Output of a DFT surrogate for possibly hypothetical materials (not calculations):

formula, symmetry, case, functional, remark, result
orthorhombic Al3Ru13, Amm2, "neutral vacancy on the Ru sublattice, μ_Ru at the Ru-rich limit", ML-r2SCAN meta-GGA, -, energy of formation 1.41 eV
1L PtSe2/ZrSiTe interface, -, -, ML-r2SCAN+rVV10 with HSE06 band edges, this method failed a lab check, E_c − E_F at the interface 0.95 eV
interface between HfMo and Al2O3, -, -, ML-r2SCAN meta-GGA, a learned potential made the glass; this method failed a lab check, metal gate effective work function 3.72 eV
BaZrAl2Se6, Pbca, -, ML-r2SCAN+rVV10, -, ΔE_f -1.47 eV/atom
monoclinic Al2Ba5Si3O14, C2/c, -, ML-r2SCAN meta-GGA, -, low-frequency dielectric constant 10.5
tetragonal SnSe2, I-42d, "native Sn interstitial, Δμ at the growth limit of lowest defect ΔH_f", ML-r2SCAN+rVV10 with HSE06 band edges, further charges may be stable, midgap formation energy 1.17 eV
tetragonal NbAs(001)/PbFCl-type NdSF(001), -, -, ML-r2SCAN+rVV10, this method failed a lab check, work of separation per unit area 2.18 J/m2
InxAl1−xP (x = 0.75)/AlAs0.4375P0.5Sb0.0625 heterojunction (substrate: GaAs(001)), -, -, ML-HSE06 + SOC, this method failed a lab check, conduction band offset of the second layer with respect to the first layer -0.27 eV